Estimates, from a fitted model

For each compound: ML-estimated atomic volume [Å³ per atom]; ML-estimated point of fusion [K]; ML-estimated bulk modulus [gigapascals]
ZnK2C4O8 = 12.74 839 44.4
V2Fe2O3 = 10.60 1908 166
TlSc3O = 17.42 1968 106
NbPr2C2 = 18.17 2092 113
Eu3F2Se2TaO4 = 16.33 1737 97
Sc2Ti2Ga5 = 17.17 1531 98
PtLi7N4 = 9.53 1201 78
Mo2Na2SO10 = 13.62 878 37.8
PdTmAs2 = 18.74 1395 103
AlCuW2O8 = 10.72 1477 166
Ba0.2Cd0.8S = 25.3 1505 51
TiCaSeO6 = 12.08 1462 108
BaGeAu3 (Pa-3) = 22.7 1236 73
LuCu3Ba2O7 = 13.21 1622 111
KGaS2O6 = 14.43 863 31.9
MnCe2GeS5 = 22.1 1479 63